Learned estimates of DFT results for known or invented materials (not first-principles results)

Within ML-r²SCAN+rVV10, GaZr4P(2 1 0) in P4/mcc, tetragonal is found to have a work function of 3.87 eV.